# Properties predicted by machine learning for real and hypothetical materials (not simulated directly)

Crystal; Symmetry; Theory; Predicted band gap [eV]
Fr2Ni3Se4; Fmmm; ML-HSE06; 1.98